Estimated by a model fitted to DFT

formula	theory	remark	ideal work of separation [J/m2]
cubic Cs2TeBr6 (111)/trigonal BaMg2P2 (0001)	ML-r2SCAN+rVV10	-	0.42
orthorhombic RuB2 (001)/cubic Si (110)	ML-r2SCAN+rVV10	this method failed a lab check: work of separation	3.23
hexagonal WC (11-20)/orthorhombic FeAs2 (010)	ML-r2SCAN+rVV10	this method failed a lab check: work of separation	3.68
trigonal CaZn2P2 (10-11)/cubic KMgF3 (100)	ML-r2SCAN+rVV10	-	0.67
Im-3m V(100) on Fm-3m Co2FeGa(100)	ML-r2SCAN+rVV10	-	4.87
cubic Al (100)/tetragonal In (101)	ML-r2SCAN+rVV10	-	1.3
Cmcm FeAl6(111) on P6/mmm YSi2(11-20)	ML-r2SCAN+rVV10	-	1.67
Cu3Au(111) on ReO3(110) (rhenium trioxide structure)	ML-r2SCAN+rVV10	this method has passed no lab check, and failed one on pairs that react	0.84
cubic ScS (100)/cubic Na2O (110)	ML-r2SCAN+rVV10	this method failed a lab check: work of separation	1.46
orthorhombic CaCl2 (010)/rhombohedral RbNdS2 (10-14)	ML-r2SCAN+rVV10	-	0.52
cubic Cs2GeF6 (111)/rhombohedral MgPSe3 (0001)	ML-r2SCAN+rVV10	-	0.2
Rh(111) on B-ended MoB2(0001) (rhombohedral MoB2 structure)	ML-r2SCAN+rVV10	this method has passed no lab check, and failed one on pairs that react	4.8
cubic Li2S (111)/cubic C (110)	ML-r2SCAN+rVV10	-	0.6
P3221 SiO2(10-10) on Pnma SrCaSn(100)	ML-r2SCAN+rVV10	-	2.55
cubic TbTe (100)/cubic PdCu3 (110)	ML-r2SCAN+rVV10	-	2
orthorhombic FeSi2 (110)/orthorhombic Cu2CdGeS4 (010)	ML-r2SCAN+rVV10	-	1.25
tetragonal ZrS (001)/cubic RbBr (100)	ML-r2SCAN+rVV10	this method failed a lab check: work of separation	0.32
monoclinic Nb2Se3 (10-1)/cubic GaN (100)	ML-r2SCAN+rVV10	this method failed a lab check: work of separation	1.34
hexagonal TiSe (10-10)/tetragonal Ba2Nb5O9 (001)	ML-r2SCAN+rVV10	-	0.82
Sr(111) on TaN(10−10) (tungsten carbide structure)	ML-r2SCAN+rVV10	this method has passed no lab check, and failed one on pairs that react	2.02
cubic PrMg2 (111)/cubic Au (111)	ML-r2SCAN+rVV10	-	2.75
P63/mmc Mg(0001) on R-3m NaScO2(10-14)	ML-r2SCAN+rVV10	this method failed a lab check: work of separation	0.43
cubic CoSi2 (111)/trigonal Sm2O2S (01-11)	ML-r2SCAN+rVV10	this method failed a lab check: work of separation	1.21
tetragonal MnPt (001)/orthorhombic GdScO3 (001)	ML-r2SCAN+rVV10	this method failed a lab check: work of separation	2.04
tetragonal MnPd (110)/tetragonal Ga2AsP (100) [zincblende (110)]	ML-r2SCAN+rVV10	this method failed a lab check: work of separation	1.98
Fm-3m KH(100) on I4/mmm Sm2O2Te(101)	ML-r2SCAN+rVV10	-	0.55
Pm-3m CuAu3(100) on Pm-3m Ca3SnO(110)	ML-r2SCAN+rVV10	this method failed a lab check: work of separation	2.05
cubic SrTl (100)/orthorhombic Y3Ge5 (001)	ML-r2SCAN+rVV10	-	1.55
Tl (0001)/cubic perovskite-structured KMgF3 (110)	ML-r2SCAN+rVV10	this method failed a lab check: a work of adhesion's change between two substrates	0.35
hexagonal WN (10-10)/orthorhombic YCuS2 (100)	ML-r2SCAN+rVV10	this method failed a lab check: work of separation	0.42
rhombohedral Bi3Se4 (0001)/rhombohedral Sb2TeSe2 (0001)	ML-r2SCAN+rVV10	this method failed a lab check: work of separation	0.3
orthorhombic V2MoO8 (010)/cubic Si (110)	ML-r2SCAN+rVV10	-	2.65